Provenance: each value below was estimated by a machine-learned model emulating the named method, and none was calculated or measured. Some random noise has been added.

The ML-estimated r2SCAN+rVV10 result for the work of separation after relaxation of α-cristobalite-type SiO2(111) coated with Rh(111), with C at a dose of 5.7e14 cm^-2 at the boundary (remark: this method failed a lab check: a work of adhesion's change between two substrates) is 0.67 J m⁻².
For the Y(0001)/MoN(10-10) junction incorporating 3.1e14 atoms/cm² of B (remark: this method has passed no lab check, and failed one on pairs that react), the relaxed adhesion energy (work per area to split the interface, minimized over which surface keeps the impurity) at the ML-estimated r2SCAN+rVV10 level of theory is 2.9 J m⁻².
The table lists the ML-estimated HSE06 complex binding energy for neutral pair from neutral constituents (> 0 is attractive) for the vacancy–Zr complex (V_Si–Zr_i) in zinc-blende SiGe (ordered mixed crystal) as 2.8 eV.
For the Cu–Re complex (CuAl–ReAl) in corundum (aluminium oxide), the Eb (neutral pair from neutral constituents, energy cost of separating the pair) expected from ML-estimated HSE06 is about 1.9 eV.
The ML-estimated HSE06 binding energy (positive if they attract) (between neutral defects) for the complex formed by a cobalt interstitial defect and hafnium at a substitutional site in diamond-cubic Ge (Fd-3m, cubic) is 1.1 eV.
For P on a host lattice site in the interfacial region of Eu/Si(100) (remark: an idealized interface), the best-site segregation energy (interface minus semiconductor interior) expected from ML-estimated r2SCAN is -1.6 eV.
Here the relaxed work of separation for O-ended PdCoO2(0001) covered first with 6.3e14 Cl atoms per square centimetre and then with Rh(111) (remark: not checked against measurements) is given by ML-estimated r2SCAN as about 0.07 J m⁻².
Here the pair binding energy for neutral pair from neutral constituents (> 0 is attractive) for the (Sb_Ge + H_i) complex in diamond-cubic germanium is given by ML-estimated HSE06 as 0.03 eV.
At the ML-estimated r2SCAN level, the relaxed interfacial work of separation for the interface between La(111) and W-ended WC(0001) containing 9.1e14 atoms/cm² of B (remark: not checked against measurements) is about 3.80 J m⁻².
Using ML-estimated HSE06, we find that the complex binding energy (neutral pair from neutral constituents, positive = bound) for the Sb-Cu pair (Sb_Si–Cu_i) in Si-I is -0.08 eV.
